Estimates, from a fitted model

# ML-estimated lattice constant a [ångströms]; ML-estimated formation enthalpy [eV per atom]; ML-estimated volume per atom [Å³]; ML-estimated polycrystalline shear modulus [gigapascals]; ML-estimated thermal conductivity [W/(cm K)]
Ba3La2B6O15 (Ia-3) is 11.55 -3.16 13.63 32.6 0.0223
ScO₃ (No. 194) is 4.391 -2.43 11.01 59 0.064
Mg2GeRh5C2 (P4/mbm) is 7.43 -0.40 12.71 75 0.124
Tb₂MgSi₂ (No. 127) is 7.14 -0.76 21.7 62 0.144
NaEuF₄ (No. 225) is 6.290 -3.80 13.65 29.7 0.0329
Tl₂Ge₃O₉ (No. 176) is 8.96 -1.48 13.83 31.9 0.0369
Tb3PbBr3 (I4132) is 11.11 -1.59 29.7 21.7 0.0414
Mn₃Zn₀.₅₅Cu₀.₄₅N₀.₉₅ (No. 221) is 3.989 -0.25 11.93 85 0.095